ML estimates (not calculations):

formula & space group & theory & result \\
\hline
monoclinic Cs₂PbS₂O₈ & #14 & ML-DFT-r2SCAN & CB1–CB2 separation 0.06 eV \\
monoclinic Cd₅MgTe₆ & #5 & ML-DFT-r2SCAN & E 36.9 GPa \\
Cd2IClF2 & P4mm & ML-r²SCAN shifted to the HSE06 gap with spin–orbit coupling & index of refraction at 589 nm 2.01 \\
monoclinic SnNiSe₄ & #12 & ML-r²SCAN+rVV10 & mean acoustic wave velocity 2.07 km/s \\
tetragonal VTaO₄ & #109 & ML-r²SCAN shifted to the HSE06 gap & direct-transition absorption coefficient α(589 nm) 0.0 per μm \\
orthorhombic Mg₄RhBa & #63 & ML-DFT-r2SCAN & ε″ (interband, 1.25 eV) 23.6 \\
orthorhombic In₆Cu₆La & #71 & ML-DFT-r2SCAN & solar absorptance at zero transmittance 33.7 % \\
orthorhombic ZnAlZr & #63 & ML-DFT-r2SCAN & resistivity × MFP along the best axis 12.9 ×10⁻¹⁶ Ω m² \\